However they are worded, all statements below give machine-learned estimates of the named method's results, not calculations or measurements. Some random noise has been added.

System: the Nb_i defect where BeAu (relaxed from COD 1510595) meets silicon(111) (remark: an idealized interface); functional: ML-predicted DFT-r2SCAN; segregation energy (negative when the best interface site is more stable than a site inside the semiconductor): -2.2 eV.
ML-predicted r2SCAN+rVV10 relaxed work of separation (impurity left on the energetically preferred surface) for the tin(100)/Ti-terminated titanium silicon carbide (0001) boundary decorated with an amount of oxygen equivalent to 1.20 ML (remark: this method has passed no lab check, and failed one on pairs that react): about 0.72 J m-2.
For the Mg4V complex in diamond cubic elemental silicon (Fd-3m) after capturing interstitial molybdenum, we find the ML-predicted DFT-HSE06 incremental binding energy (separate cluster and interstitial minus the combined complex, all neutral) to be 2.3 eV.
The table lists the ML-predicted DFT-HSE06 pairing energy (neutral pair from neutral constituents, > 0 is attractive) for S_Ge–Ta_Ge in germanium (Ge) as 1.4 eV.
Going by ML-predicted DFT-HSE06, the cluster binding energy (isolated neutral vacancy and dopants minus the neutral cluster) for a vacancy decorated with one Sn and three Se on adjacent substitutional sites in α-germanium should be 6.9 eV.
The ML-predicted DFT-r2SCAN prediction for the relaxed adhesion energy (work per area to split the interface, minimized over which surface keeps the impurity) of a layer of chromium(110) on a substrate of Ta-terminated tungsten carbide-structured tantalum nitride (0001) with 2.7e14 boron atoms per square centimetre sandwiched between them (remark: not checked against measurements) is 6.7 J m-2.
Here the pairing energy (neutral pair from neutral constituents, > 0 is attractive) for As on P's site next to interstitial Au in zinc-blende InP (F-43m) is given by ML-predicted DFT-HSE06 as 0.2 eV.
The value we adopt for the ML-predicted DFT-HSE06 Eb for neutral defects (> 0 is attractive) of a Bi atom occupying a Ge lattice site complexed with a Bi atom occupying a Ge lattice site in zinc-blende Si0.5Ge0.5 (F-43m, No. 216, ordered alloy structure) is about 0.2 eV.
